Machine-learning estimates, not calculations

Q: What does ML-HSE give for the palladium–lithium complex (Pd_Ge–Li_i) in Ge?
A: The binding energy (positive if they attract) (Fermi level at the conduction band's bottom) is 0.77 eV.

Q: What does ML-estimated HSE give for the carbon–potassium complex (C_Se–K_i) in ZnSe?
A: The binding energy (positive if they attract) (C_Se(-1) + K_i(+1) → C_Se–K_i(0)) is 0.78 eV.

Task: estimate the surrogate HSE result for the vacancy–lithium complex (V_Ti–Li_i) in anatase TiO2 (I4_1/amd, no. 141) (remark: shallow levels aren't counted).
Answer: transition level below conduction band (+1/-3) 1.94 eV

Q: What does estimated HSE give for the arsenic–sulfur complex (As_Si–S_C) in 4H-SiC (P6_3mc, no. 186)?
A: The binding energy (positive if they attract) (between neutral defects) is 1.05 eV.